crystal & symmetry & system & theory & remark & result \\
\hline
monoclinic Zn$_{23}$SnGeBi$_{23}$ & Pm & - & ML-r2SCAN+rVV10 & - & formation energy from the elements 0.1 eV per atom \\
trigonal Ra$_2$OClF & P3m1 & - & ML-r2SCAN+rVV10 & - & formation energy from the elements -3.2 eV per atom \\
Cd(0001)/ML GaTe & - & - & ML-r2SCAN+rVV10 with HSE06 band edges & this method failed a lab check & E$_c$ − E$_F$ at the interface 0.4 eV \\
ZrO$_2$ covered by crystalline Ir$_3$Ru & - & - & ML-r²SCAN & a learned potential made the glass; this method failed a lab check & WF_eff 4.9 eV \\
ErCrGe3As2Se4 & Pnma & - & ML-r2SCAN+rVV10 & - & bulk modulus B 53 GPa \\
hexagonal ScNi$_2$Ge & P6$_3$/mmc & (10$\bar{1}$1)-oriented surface & ML-r2SCAN+rVV10 & - & work function φ 3.6 eV \\
Pt(111)–BaWO$_4$(001) interface & - & - & ML-r2SCAN+rVV10 with HSE06 band edges & - & E$_c$ − E$_F$ at the interface 2.9 eV \\
Co2Mg3Au & Cmmm & - & ML-r²SCAN & - & plasma frequency 4.0 eV \\